a-Ta0.55Ge0.45O2.27 | ML-r2SCAN+rVV10 (remark: a learned potential made the glass) | formation energy -2.5 eV/atom
a-Ta0.72Sn0.24Zr0.04O2.36 | ML-r2SCAN+rVV10 (remark: a learned potential made the glass) | formation energy -2.8 eV/atom
amorphous Ta0.67Ti0.33 alloy | ML-DFT-r2SCAN (remark: a learned potential made the glass) | formation energy 0.2 eV/atom
amorphous Al55W27Hf18 oxide | ML-r2SCAN+rVV10 (remark: a learned potential made the glass) | formation energy -2.9 eV/atom
amorphous phosphorus lanthanum boron oxynitride (P0.61La0.28B0.11O1.752N0.239) | ML-r2SCAN+rVV10 (remark: a learned potential made the glass) | formation energy -2.7 eV/atom
a-B0.77N0.23 (ρ = 2.230 g/cm³) | ML-r2SCAN+rVV10 (remark: a learned potential made the glass) | formation energy -0.2 eV/atom
amorphous Se37Nb63 | ML-r2SCAN+rVV10 (remark: a learned potential made the glass) | formation energy -0.5 eV/atom
amorphous Co0.73B0.22Ni0.05 alloy | ML-DFT-r2SCAN (remark: a learned potential made the glass) | formation energy 0.0 eV/atom
amorphous Sc91Mg9 oxide | ML-r2SCAN+rVV10 (remark: a learned potential made the glass) | formation energy -3.7 eV/atom
a-Si0.7Na0.24W0.06O1.7 | ML-r2SCAN+rVV10 (remark: a learned potential made the glass) | formation energy -2.8 eV/atom
amorphous 71.8SiO2-25.6Ta2O5-2.6Y2O3 (mol%) | ML-r2SCAN+rVV10 (remark: a learned potential made the glass) | formation energy -3.0 eV/atom
amorphous silicon lanthanum oxynitride (Si0.89La0.11O1.076N0.579) | ML-r2SCAN+rVV10 (remark: a learned potential made the glass) | formation energy -2.3 eV/atom
amorphous Ca0.63Zr0.23Ti0.09Pd0.05 alloy | ML-DFT-r2SCAN (remark: a learned potential made the glass) | formation energy 0.1 eV/atom
a-Ga0.4Hf0.31B0.29O1.66 | ML-r2SCAN+rVV10 (remark: a learned potential made the glass) | formation energy -2.7 eV/atom
amorphous Al57Sn43 oxynitride with 55% N | ML-r2SCAN+rVV10 (remark: a learned potential made the glass) | formation energy -1.6 eV/atom
a-Zn0.45In0.25Sn0.16Na0.14O1.22 | ML-r2SCAN+rVV10 (remark: a learned potential made the glass) | formation energy -1.7 eV/atom
amorphous W0.51P0.33Ni0.16 alloy | ML-DFT-r2SCAN (remark: a learned potential made the glass) | formation energy -0.1 eV/atom
a-Hf0.51Mg0.43Al0.06O1.54 | ML-r2SCAN+rVV10 (remark: a learned potential made the glass) | formation energy -3.4 eV/atom
a-Ti0.3Zr0.28Pb0.25La0.17O1.66 | ML-r2SCAN+rVV10 (remark: a learned potential made the glass) | formation energy -3.1 eV/atom
amorphous Si30Ge25Te45 | ML-r2SCAN+rVV10 (remark: a learned potential made the glass) | formation energy 0.1 eV/atom
amorphous silicon aluminum yttrium oxynitride (Si0.56Al0.25Y0.19O1.407N0.248) | ML-r2SCAN+rVV10 (remark: a learned potential made the glass) | formation energy -2.9 eV/atom
a-Se0.35Te0.25Sb0.23Ge0.17 | ML-r2SCAN+rVV10 (remark: a learned potential made the glass) | formation energy -0.1 eV/atom
amorphous Sr0.55Ga0.33Ge0.12 alloy | ML-r2SCAN+rVV10 (remark: a learned potential made the glass) | formation energy -0.3 eV/atom
a-W0.57Hf0.43O2.57 | ML-r2SCAN+rVV10 (remark: a learned potential made the glass) | formation energy -2.8 eV/atom
amorphous silicon-carbon-nitrogen (51 at.% Si, 23 at.% C and 26 at.% N, ρ = 2.759 g/cm³) | ML-r2SCAN+rVV10 (remark: a learned potential made the glass) | formation energy -0.3 eV/atom
a-W0.59B0.41 (ρ = 2.259 g/cm³) | ML-r2SCAN+rVV10 (remark: a learned potential made the glass) | formation energy 0.2 eV/atom
a-Si0.59W0.41 | ML-DFT-r2SCAN (remark: a learned potential made the glass) | formation energy 0.1 eV/atom
amorphous Co83Fe7Y6Zr4 | ML-DFT-r2SCAN (remark: a learned potential made the glass) | formation energy 0.0 eV/atom
a-Se0.53As0.28Ta0.13Ge0.06 | ML-r2SCAN+rVV10 (remark: a learned potential made the glass) | formation energy -0.3 eV/atom
a-B0.46W0.42Zr0.12 | ML-DFT-r2SCAN (remark: a learned potential made the glass) | formation energy -0.1 eV/atom
amorphous Cu16W14Te70 | ML-r2SCAN+rVV10 (remark: a learned potential made the glass) | formation energy 0.0 eV/atom
amorphous Ge14Sb7S79 | ML-r2SCAN+rVV10 (remark: a learned potential made the glass) | formation energy -0.1 eV/atom